{"formula": "Sr2ZrO4", "sg": "I4/mmm", "xc": "ML-DFT-r2SCAN", "static dielectric constant": 52.7}
{"formula": "cubic K2PtCl6(110) covered by cubic ZrN(100)", "xc": "ML-r²SCAN+rVV10 with HSE06 band edges", "remark": "this method failed a lab check", "electron barrier [eV]": 0.50}